Predictions of a model fitted to DFT:

Calculations on Y2Ru2P2Mg [I4/mmm] with ML-r²SCAN yield an unscreened Drude plasma frequency ħω_p of 3.43 eV. Calculations on TaRh₂ [Cmmm] with ML-r²SCAN yield an unscreened Drude plasma frequency ħω_p of 3.61 eV. With ML-r²SCAN, we obtain for Al₂SnGeAsAu [P3m1] an unscreened Drude plasma frequency ħω_p of 3.42 eV. Calculations on ZrRhSi [Pnma] with ML-r²SCAN yield an unscreened Drude plasma frequency ħω_p of 2.96 eV. With ML-r²SCAN, we obtain for Pd2GeSb [P4/mmm] an unscreened Drude plasma frequency ħω_p of 7.11 eV. Calculations on Sc3Pt2Ge4 [C2/m] with ML-r²SCAN yield an unscreened Drude plasma frequency ħω_p of 3.05 eV. Calculations on Mg₃InGa [P2₁/m] with ML-r²SCAN yield an unscreened Drude plasma frequency ħω_p of 6.92 eV. Calculations on Y₂Ir₄SnSb₃ [P4̄m2] with ML-r²SCAN yield an unscreened Drude plasma frequency ħω_p of 3.68 eV. Calculations on YAu₃Zn₉ [C2/m] with ML-r²SCAN yield an unscreened Drude plasma frequency ħω_p of 5.25 eV. Calculations on Sr₂PdCo₃ [Cm] with ML-r²SCAN yield an unscreened Drude plasma frequency ħω_p of 2.78 eV. Calculations on Ti₉VInSb [P6̄2m] with ML-r²SCAN yield an unscreened Drude plasma frequency ħω_p of 1.82 eV. With ML-r²SCAN, we obtain for Zr₂NiSc₃ [R3̄m] an unscreened Drude plasma frequency ħω_p of 2.71 eV. With ML-r²SCAN, we obtain for eta-Zr₄Cu₂O an unscreened Drude plasma frequency ħω_p of 1.80 eV. With ML-r²SCAN, we obtain for Mo₂GaC [R3m] an unscreened Drude plasma frequency ħω_p of 5.29 eV. Calculations on U₂Pt₄CuAs₃ [P4̄m2] with ML-r²SCAN yield an unscreened Drude plasma frequency ħω_p of 2.49 eV. Calculations on TaV₂Rh [Ama2] with ML-r²SCAN yield an unscreened Drude plasma frequency ħω_p of 3.58 eV. With ML-r²SCAN, we obtain for La₂Rh₃Os₃ [Pmmm] an unscreened Drude plasma frequency ħω_p of 4.54 eV. With ML-r²SCAN, we obtain for InGe₈ [I4/mmm] an unscreened Drude plasma frequency ħω_p of 5.22 eV. With ML-r²SCAN, we obtain for LaMg4ScCu12 [P4/mmm] an unscreened Drude plasma frequency ħω_p of 4.70 eV. With ML-r²SCAN, we obtain for Pt₉AgGe₂ [P4/mmm] an unscreened Drude plasma frequency ħω_p of 3.76 eV. With ML-r²SCAN, we obtain for Sr2Y2CN2 [P4122] an unscreened Drude plasma frequency ħω_p of 1.10 eV. With ML-r²SCAN, we obtain for SmPtZn [P6̄m2] an unscreened Drude plasma frequency ħω_p of 4.98 eV. Calculations on Dy₂Ta₆B₇Ir [P4̄2m] with ML-r²SCAN yield an unscreened Drude plasma frequency ħω_p of 2.98 eV. Calculations on Cu15Si4-type Li₁₅Ge₄ with ML-r²SCAN yield an unscreened Drude plasma frequency ħω_p of 1.56 eV. With ML-r²SCAN, we obtain for Co₃SnGe₂ [P6/mmm] an unscreened Drude plasma frequency ħω_p of 4.35 eV. Calculations on Be₃MnNi₂ [P4/mmm] with ML-r²SCAN yield an unscreened Drude plasma frequency ħω_p of 4.57 eV. Calculations on Y3RhPd2Ti3 [P-62m] with ML-r²SCAN yield an unscreened Drude plasma frequency ħω_p of 2.36 eV. Calculations on La₆Cu₂Al [Immm] with ML-r²SCAN yield an unscreened Drude plasma frequency ħω_p of 1.95 eV. With ML-r²SCAN, we obtain for Co₃Ge₂ [P6̄m2] an unscreened Drude plasma frequency ħω_p of 2.81 eV. With ML-r²SCAN, we obtain for Ca₃MgGe₂ [Cmmm] an unscreened Drude plasma frequency ħω_p of 2.61 eV. With ML-r2SCAN+rVV10, we obtain for Sr₂CuAsP [P2₁/m] an unscreened Drude plasma frequency ħω_p of 2.42 eV. With ML-r²SCAN, we obtain for Y₂HfGaC [P4/mmm] an unscreened Drude plasma frequency ħω_p of 3.26 eV.